Machine-learning estimates, not calculations

SrRuO<sub>3</sub>(010) [Pnma]/RbBr(100) [Fm-3m] stack | ML-estimated r2SCAN+rVV10 (remark: this method failed a lab check: work of separation) | work of interfacial separation 0.53 J/m^2
Pt<sub>2</sub>Si<sub>3</sub>(0001) [P6<sub>3</sub>/mmc]/Pd(111) [Fm-3m] stack | ML-estimated r2SCAN+rVV10 | work of interfacial separation 4.32 J/m^2
I4/mcm Cr5B3(112) on Cmcm BaZnOS(010) | ML-estimated r2SCAN+rVV10 (remark: this method failed a lab check: work of separation) | work of interfacial separation 1.76 J/m^2
PtCoO<sub>2</sub>(0001) [R-3m]/Mg(0001) [P6<sub>3</sub>/mmc] stack | ML-estimated r2SCAN+rVV10 | work of interfacial separation 4.68 J/m^2
HoTl(110) [Pm-3m]/Ti<sub>6</sub>O(10-10) [P-31c] stack | ML-estimated r2SCAN+rVV10 | work of interfacial separation 2.89 J/m^2
P-3m1 CaMg2As2(0001) on R-3m YOF(0001) | ML-estimated r2SCAN+rVV10 | work of interfacial separation 0.47 J/m^2
rhombohedral BaSnF6(10-10) covered by orthorhombic ZrSi2(010) | ML-estimated r2SCAN+rVV10 (remark: this method failed a lab check: work of separation) | work of interfacial separation 2.24 J/m^2
R-3m Pt2Te3(0001) on P6/mmm TaB2(0001) | ML-estimated r2SCAN+rVV10 | work of interfacial separation 1.95 J/m^2
Ti<sub>5</sub>Si<sub>3</sub>(10-10) [P6<sub>3</sub>/mcm]/CaS(100) [Fm-3m] stack | ML-estimated r2SCAN+rVV10 (remark: this method failed a lab check: work of separation) | work of interfacial separation 1.53 J/m^2
YbHg(111) [Pm-3m]/PtSn<sub>2</sub>(111) [Fm-3m] stack | ML-estimated r2SCAN+rVV10 | work of interfacial separation 1.75 J/m^2
Ta<sub>3</sub>B<sub>2</sub>(110) [P4/mbm]/CaO(100) [Fm-3m] stack | ML-estimated r2SCAN+rVV10 (remark: this method failed a lab check: work of separation) | work of interfacial separation 1.49 J/m^2
CuGaO<sub>2</sub>(01-12) [R-3m]/MgSb<sub>2</sub>O<sub>6</sub>(001) [P4<sub>2</sub>/mnm] stack | ML-estimated r2SCAN+rVV10 | work of interfacial separation 1.17 J/m^2
Hf<sub>3</sub>Ge<sub>2</sub>(110) [P4/mbm]/DyH<sub>2</sub>(110) [Fm-3m] stack | ML-estimated r2SCAN+rVV10 | work of interfacial separation 2.53 J/m^2
P21/c Pb2O3(10-1) on I4/mcm KInTe2(110) | ML-estimated r2SCAN+rVV10 | work of interfacial separation 0.93 J/m^2
Fe(110) deposited on α-cristobalite-type SiO<sub>2</sub>(001) | ML-estimated r2SCAN+rVV10 (remark: this method failed a lab check: a work of adhesion's change between two substrates) | work of separation (WoS) 2.33 J/m^2
Pb(100) [Fm-3m]/Cu<sub>2</sub>SiS<sub>3</sub>(010) [Cc] stack | ML-estimated r2SCAN+rVV10 (remark: this method failed a lab check: work of separation) | work of interfacial separation 0.6 J/m^2
RbLaSe<sub>2</sub>(0001) [R-3m]/NaYS<sub>2</sub>(0001) [R-3m] stack | ML-estimated r2SCAN+rVV10 | work of interfacial separation 0.79 J/m^2
PtCoO<sub>2</sub>(0001) [R-3m]/MgI<sub>2</sub>(0001) [P-3m1] stack | ML-estimated r2SCAN+rVV10 (remark: this method failed a lab check: work of separation) | work of interfacial separation 0.91 J/m^2
Ca(001) on Ta-ended Ta2N(0001) (ε-Fe2N structure) | ML-estimated r2SCAN+rVV10 (remark: this method has passed no lab check, and failed one on pairs that react) | work of separation (WoS) 2.35 J/m^2
C2/m NbSb2(20-1) on P-421c Pd4Se(110) | ML-estimated r2SCAN+rVV10 | work of interfacial separation 2.87 J/m^2
NdZn(110) [Pm-3m]/YZn(111) [Pm-3m] stack | ML-estimated r2SCAN+rVV10 | work of interfacial separation 2.1 J/m^2
Fm-3m TaN(100) on Fm-3m Rh2P(100) | ML-estimated r2SCAN+rVV10 | work of interfacial separation 3.96 J/m^2
Ni<sub>3</sub>P(101) [I-4]/TeO<sub>3</sub>(10-11) [R-3c] stack | ML-estimated r2SCAN+rVV10 (remark: this method failed a lab check: work of separation) | work of interfacial separation 3.21 J/m^2
TlSbTe<sub>2</sub>(0001) [R-3m]/BaAu<sub>2</sub>O<sub>4</sub>(110) [I4<sub>1</sub>/a] stack | ML-estimated r2SCAN+rVV10 | work of interfacial separation 0.89 J/m^2
YCo<sub>5</sub>(10-10) [P6/mmm]/Sr(0001) [P6<sub>3</sub>/mmc] stack | ML-estimated r2SCAN+rVV10 | work of interfacial separation 2.59 J/m^2
YB<sub>12</sub>(100) [Fm-3m]/Al(100) [Fm-3m] stack | ML-estimated r2SCAN+rVV10 | work of interfacial separation 3 J/m^2
TiH<sub>2</sub>(112) [I4/mmm]/Ir(110) [Fm-3m] stack | ML-estimated r2SCAN+rVV10 | work of interfacial separation 4.02 J/m^2
TmIn<sub>3</sub>(111) [Pm-3m]/LiO(0001) [P6<sub>3</sub>/mmc] stack | ML-estimated r2SCAN+rVV10 (remark: this method failed a lab check: work of separation) | work of interfacial separation 3.74 J/m^2
AgAlTe<sub>2</sub>(101) [I-42d]/ZnSe(110) [F-43m] stack | ML-estimated r2SCAN+rVV10 | work of interfacial separation 0.3 J/m^2
YMg(100) [Pm-3m]/KPrO<sub>2</sub>(0001) [R-3m] stack | ML-estimated r2SCAN+rVV10 (remark: this method failed a lab check: work of separation) | work of interfacial separation 0.28 J/m^2
NiAl(110) deposited on Pd<sub>2</sub>Si(10−11) | ML-estimated r2SCAN+rVV10 (remark: this method has passed no lab check, and failed one on pairs that react) | work of separation (WoS) 2.95 J/m^2
Cr<sub>3</sub>C(001) [Pnma]/Pd<sub>2</sub>Si(10-10) [P-62m] stack | ML-estimated r2SCAN+rVV10 | work of interfacial separation 4.56 J/m^2